formula & symmetry & case & theory & remark & result \\
\hline
tetragonal Sr₂₃Ca₉O₃₂ & P4/mmm, no. 123 & - & ML-DFT-r2SCAN & - & ΔHf -2.97 eV/atom \\
NaSbO₃/SrₓCa₁₋ₓHfO₃ (x = 0.5) interface on SrHfO₃(001) & - & - & an ML model of a dielectric-dependent hybrid + SOC & this method failed a lab check & VBO (NaSbO₃ relative to Sr₀.₅Ca₀.₅HfO₃) 0.05 eV \\
orthorhombic NbGe₂ & Fddd, no. 70 & (112) slab & an ML model of the study of adsorption in HSE06+D4 (starting from r2SCAN's structures) & - & HSE06+D4 adsorption energy of hydrogen -0.15 eV \\
BaGa2Se4 & Fddd & Se on Ga's site & ML-DFT-HSE06 & further charges may be stable & (0/+) thermodynamic transition level above the valence band edge 1.14 eV \\
Sr2BiTaO6 & C2/m & (101) surface & ML-DFT-r2SCAN & - & surface energy 0.67 J/m2 \\
cubic LiTiRhSi & F4̄3m, no. 216 & (111) slab & ML-DFT-PBEsol & - & surface energy 1.94 J/m2 \\
a-S-As (17 at.% As, balance S) & - & - & ML-r2SCAN+D3 & a learned potential made the glass & formation energy E_f 0.02 eV/atom \\
rhombohedral BaAl₂Sb₂O₇ & R32, no. 155 & point defect La(Ba), in the growth limit that most favours this defect & ML-r2SCAN with HSE06 band edges & further charges may be stable & defect formation enthalpy with the Fermi energy at midgap 1.03 eV \\